Values estimated by a neural network for materials that may not exist (not simulated directly):

CsGa3HgTe4I4 (space group #11)
functional: ML-r2SCAN+rVV10
hole mass: 1.16 m_e

Al2V4O13 (space group #2), Br_O
functional: ML-HSE
remark: further charges may be stable
transition level above valence band (+1/0): 2.32 eV